Machine-learning estimates, not calculations

Formula, Functional, Remark, Work of separation W_sep [J/m²]
Fd-3m LaMg2(100) on Fm-3m Ir(100), estimated r2SCAN+rVV10, -, 4.38
Ge₂ON₂(100) with a barium hexafluorosilicate (112̄0) overlayer, estimated r2SCAN+rVV10, -, 0.77
Sc(0001) on Na2O(111) (antifluorite structure), estimated r2SCAN+rVV10, this method failed a lab check: a work of adhesion's change between two substrates, 0.6
aluminum diboride (101̄2) with a vanadium(100) overlayer, estimated r2SCAN+rVV10, -, 5.19
aluminum(111) with a Ti₃O(0001) overlayer, estimated r2SCAN+rVV10, -, 3.64
TiGa₃(112) with a β-W(110) overlayer, estimated r2SCAN+rVV10, -, 4.07
Fm-3m Cs2ZrCl6(110) on F-43m CdS(110), estimated r2SCAN+rVV10, -, 0.18
neodymium oxytelluride (103) with a lithium antimonide (111) overlayer, estimated r2SCAN+rVV10, -, 0.75
germanium(100) with a NdZn(100) overlayer, estimated r2SCAN+rVV10, this method failed a lab check: work of separation, 2.58
terbium oxytelluride (101) with a CuMnAs(001) overlayer, estimated r2SCAN+rVV10, this method failed a lab check: work of separation, 1.4
cuprous oxide (110) with a barium zirconate (100) overlayer, estimated r2SCAN+rVV10, -, 1.66
PdCoO₂(0001) with a pentatantalum trisilicide (110) overlayer, estimated r2SCAN+rVV10, -, 5.8